Neural-network predictions for possibly hypothetical materials (not simulated directly).

Formula	Symmetry	Theory	Remark	Estimated band gap [eV]
rubidium francium hydride (Rb₂FrH₃)	Immm	ML-HSE	-	3.30
Zn₂NiAl₄Ge₄S₁₂	I4̄2m	ML-G0W0 with spin-orbit coupling	-	1.71
samarium zinc nitride (SmZn₃N₃)	P6₃/mmc	ML-HSE	4f levels left out	1.75
Ni-Sn-Mo-Au compound Ni₄Sn₃Mo₄Au	P2/m	ML-GW (G0W0 from HSE06)	-	0.08
KYbGeO₄	Cm	ML-HSE	-	4.87
Ra6TmAc(BO3)6	R-3	ML-HSE	4f levels left out	5.74
Sr₁₀Li₁₀CuN₄O₆	P2₁/c	ML-HSE	-	0.00
Y₃B₁₀H₂NO₁₉	P2₁	ML-HSE	-	6.78
Ba2NbTlP2Se9	I222	ML-DD-r2SCANH with spin-orbit coupling	-	2.17
cesium rubidium fluoride (CsRb₂F₃)	Immm	ML-HSE	-	7.33
sodium lead bromide (Na₂PbBr₄)	Cmmm	ML-HSEsol	-	4.03
Y-Ru-Ti compound YRuTi	P4/nmm	ML-HSE	-	0.00